# Values estimated by a neural network for materials that may not exist

compound	space group	functional	L* value
La$_6$AuAl$_5$	No. 65	ML-r²SCAN	82.2
Au$_5$Ge$_2$As$_3$	No. 2	ML-r2SCAN+rVV10	81.3